Estimates, from a fitted model

# ML-estimated fundamental gap [eV]; ML-estimated bulk modulus [GPa]; ML-estimated melting point [kelvin]; ML-estimated Debye temperature [K]
mercury gallium telluride (HgGa2Te4) is 1.30, 32.2, 998, 180
Ce0.99Zr0.01O2 is 3.26, 209, 2917, 460
O0.05Te0.95 is 0.41, 20.5, 669, 150
In0.6Y1.4O3 is 4.43, 153, 2452, 450
I3CdK is 3.09, 15.7, 640, 120
CdIn1.7Er0.3S4 is 2.32, 76, 1401, 240
Nd0.23Sr0.77CoO3 is 0.66, 146, 1542, 480
CsCd4Ga5Se12 is 2.28, 31.7, 1199, 190
Cu0.85Ag0.15P2 is 1.45, 83, 1044, 380
Rb6CdPt3Se7 is 1.66, 28.6, 1041, 160
Ba6SnP4Br6 is 1.55, 29.2, 1238, 180
GdKCdO3 is 3.96, 88, 1717, 330
Tl2Zn3S4 is 2.50, 39.8, 1155, 210
K2Zn0.25Mg0.75Sn2Se6 (P4/ncc, No. 130) is 1.87, 18.9, 924, 170
triberyllium diphosphide (Be3P2) is 1.56, 98, 1981, 750
RbSrPS4 is 3.89, 22.5, 1149, 220
Ba4Na0.8K0.2Sb3O12 is 3.78, 121, 1781, 410
Al0.6In0.4Sb0.25As0.75 is 1.44, 65, 1269, 290
BaCuBiTe3 is 0.59, 31.5, 1102, 160
In0.76Ga1.24Se3 (P61) is 2.24, 37.5, 1149, 220
BiTaS4 is 1.00, 41.7, 1247, 200
SAsI0.9Cl0.1 is 2.02, 15.2, 541, 150
Ge0.2Te0.25Pb0.8Se0.75 is 0.33, 41.8, 1062, 170
SnGeS is 0.97, 42.2, 816, 240